According to ML-r2SCAN shifted to the HSE06 gap, Cu₂CoO₂N (space group #36) has a photovoltaic efficiency limit of a 0.5 μm film from direct optical transitions of 15.3 %.
At the ML-r2SCAN+rVV10 shifted to the HSE06 gap level, C₁₅H₁₁NAl₃ (space group #2) shows a photovoltaic efficiency limit of a 0.5 μm film from direct optical transitions of 7.1 %.